Estimated by a model fitted to DFT

## film of Mg(0001) on FeBO3(0001)
ML-estimated r²SCAN+rVV10 results
remark: this method failed a lab check: work of separation
work of separation: 2.06 J/m²

## film of VTc(110) on Si(110)
ML-estimated r²SCAN+rVV10 results
remark: this method failed a lab check: work of separation
work of separation: 4.11 J/m²

## Imm2 Cu2SnTe3(101) on P-3m1 CaMg2As2(0001)
ML-estimated r²SCAN+rVV10 results
remark: this method failed a lab check: work of separation
work of separation: 0.94 J/m²

## film of MgPd(111) on Pd2B(010)
ML-estimated r²SCAN+rVV10 results
work of separation: 3.01 J/m²

## film of BeF2(10-10) on Ca4As2O(101)
ML-estimated r²SCAN+rVV10 results
work of separation: 1.18 J/m²

## I41/amd MoB(001) on R-3m RbTbS2(10-14)
ML-estimated r²SCAN+rVV10 results
remark: this method failed a lab check: work of separation
work of separation: 1.03 J/m²

## film of CaNb2O6(010) on Ca2Ga2O5(010)
ML-estimated r²SCAN+rVV10 results
work of separation: 1.86 J/m²

## film of Th(100) on Mo2C(111)
ML-estimated r²SCAN+rVV10 results
work of separation: 3.73 J/m²

## film of cubic La(110) on BaAg2(112)
ML-estimated r²SCAN+rVV10 results
work of separation: 1.54 J/m²

## film of Te(10-10) on AgInSe2(110)
ML-estimated r²SCAN+rVV10 results
work of separation: 0.4 J/m²

## P-3m1 SrMg2As2(10-11) on Cmc21 BaZnF4(010)
ML-estimated r²SCAN+rVV10 results
work of separation: 0.5 J/m²

## film of LaSe(100) on ScPtSb(100)
ML-estimated r²SCAN+rVV10 results
remark: this method failed a lab check: work of separation
work of separation: 1.76 J/m²

## P63/mmc Hf2S(0001) on P42/mnm Ti2N(111)
ML-estimated r²SCAN+rVV10 results
work of separation: 3.88 J/m²

## Cmmm Nb5B6(010) on I4/mmm In(110)
ML-estimated r²SCAN+rVV10 results
work of separation: 3.18 J/m²

## P-62m TaN(10-10) on I4/m Hf5Te4(100)
ML-estimated r²SCAN+rVV10 results
work of separation: 1.82 J/m²

## Pa-3 PtP2(100) on Pnnm In4Se3(010)
ML-estimated r²SCAN+rVV10 results
work of separation: 0.66 J/m²

## film of NdAlO3(11-20) on TiO2(101) [I4_1/amd]
ML-estimated r²SCAN+rVV10 results
work of separation: 1.27 J/m²

## P63/mmc Co(10-10) on C2/m PaOBr3(10-1)
ML-estimated r²SCAN+rVV10 results
remark: this method failed a lab check: work of separation
work of separation: 0.65 J/m²

## film of Cs2PbCl6(111) on SnS2(0001)
ML-estimated r²SCAN+rVV10 results
work of separation: 0.21 J/m²

## film of TiAl3(101) on Pd2Si(10-10)
ML-estimated r²SCAN+rVV10 results
work of separation: 3.61 J/m²

## Fm-3m LaMg3(111) on Immm RbO(011)
ML-estimated r²SCAN+rVV10 results
remark: this method failed a lab check: work of separation
work of separation: 1.06 J/m²

## film of Li(100) on MoP(10-10)
ML-estimated r²SCAN+rVV10 results
work of separation: 2.4 J/m²

## film of Nb3Te(110) on Te(10-10)
ML-estimated r²SCAN+rVV10 results
remark: this method failed a lab check: work of separation
work of separation: 3.69 J/m²

## film of TiO2(100) [P4_2/mnm] on Bi4Te3(10-14)
ML-estimated r²SCAN+rVV10 results
work of separation: 0.5 J/m²

## film of LaRu2(111) on La10Si8O3(10-10)
ML-estimated r²SCAN+rVV10 results
work of separation: 2.31 J/m²

## Fm-3m LaSe(100) on P-62m CaAgAs(10-10)
ML-estimated r²SCAN+rVV10 results
remark: this method failed a lab check: work of separation
work of separation: 1.25 J/m²

## Pm-3m YPt3(100) on Pm-3m BaZrO3(110)
ML-estimated r²SCAN+rVV10 results
remark: this method failed a lab check: work of separation
work of separation: 1.45 J/m²

## film of TbZn(110) on Ga4GeO8(20-1)
ML-estimated r²SCAN+rVV10 results
remark: this method failed a lab check: work of separation
work of separation: 1.49 J/m²

## film of CuInSe2(110) on ZnSnP2(110)
ML-estimated r²SCAN+rVV10 results
work of separation: 1.5 J/m²

## P63/mmc RhTe(10-10) on R-3m Sb(01-15)
ML-estimated r²SCAN+rVV10 results
work of separation: 0.7 J/m²

## film of Ag(100) on PtGe(101)
ML-estimated r²SCAN+rVV10 results
work of separation: 2.14 J/m²

## film of YH2(111) on hexagonal CdSe(10-10)
ML-estimated r²SCAN+rVV10 results
remark: this method failed a lab check: work of separation
work of separation: 0.94 J/m²